Surrogate-model predictions

hexagonal GaN, interstitial Ni atom and one Be atom in place of a host Ga atom side by side by ML-HSE06 (remark: shallow levels aren't counted) → CBM-referenced depth of ε(+1/0) 1.58 eV